Predictions of a model fitted to DFT for known or invented materials:

[ML-HSE06 + SOC] junction between Zn₀.₃₁₂₅Mg₀.₆₈₇₅S₀.₆₂₅Se₀.₃₇₅ and Si₁₋ₓGeₓ (x = 0.8125) on a (001) GaP substrate (remark: this method failed a lab check): ΔEc (Si₀.₁₈₇₅Ge₀.₈₁₂₅ relative to Zn₀.₃₁₂₅Mg₀.₆₈₇₅S₀.₆₂₅Se₀.₃₇₅) = -0.2 eV
[ML-HSE06 + SOC] junction between Hg₀.₅₆₂₅Zn₀.₃₁₂₅Cd₀.₁₂₅S₀.₁₂₅Se₀.₈₇₅ and In₀.₁₂₅Al₀.₈₇₅As₀.₅Sb₀.₅ on a (001) In₀.₃₇₅Al₀.₆₂₅As substrate (remark: this method failed a lab check): ΔEc (In₀.₁₂₅Al₀.₈₇₅As₀.₅Sb₀.₅ relative to Hg₀.₅₆₂₅Zn₀.₃₁₂₅Cd₀.₁₂₅S₀.₁₂₅Se₀.₈₇₅) = 1.4 eV
[ML-HSE06 + SOC] Si0.09375Ge0.90625/Si0.5625Ge0.4375 on Si(110) (remark: this method failed a lab check): ΔEc (Si₀.₅₆₂₅Ge₀.₄₃₇₅ relative to Si₀.₀₉₃₇₅Ge₀.₉₀₆₂₅) = 0.0 eV
[ML-HSE06 + SOC] junction between AlₓGa₁₋ₓSb (x = 0.6875) and In₀.₁₈₇₅Al₀.₈₁₂₅As₀.₆₈₇₅Sb₀.₃₁₂₅ on a (001) GaSb substrate (remark: this method failed a lab check): ΔEc (In₀.₁₈₇₅Al₀.₈₁₂₅As₀.₆₈₇₅Sb₀.₃₁₂₅ relative to Al₀.₆₈₇₅Ga₀.₃₁₂₅Sb) = -0.3 eV